Estimates, from a fitted model

# ML-estimated conduction-band effective mass [m₀]; ML-estimated room-temperature thermal conductivity [W/(m K)]
RbHgBi2SbAs2, 0.15, 0.53
Cd1.15In1.65Er0.05Sn0.15O4, 0.22, 4.24
calcium indium iron arsenide CaInFe2As3, 0.79, 2.33
HgB2S4, 0.51, 2.20
Cr2GeHgAs4, 0.29, 2.62
AgH, 0.50, 3.47
zinc chloride ZnCl, 0.52, 2.77
Cd1.15In1.62Sc0.08Sn0.15O4 (Fd-3m), 0.23, 4.84
Pb0.98Sn0.02Se, 0.049, 1.59
SiS0.4O1.6, 0.59, 6.7